Estimates, from a fitted model

Table. ML-estimated optical dielectric constant.
K6GaAs3, 5.8
Na8Dy3TiAs7, 8.5
Sm₂ZnO₄, 3.99
Ag₂Pd₃I₈, 7.9
BeGaI₅, 4.45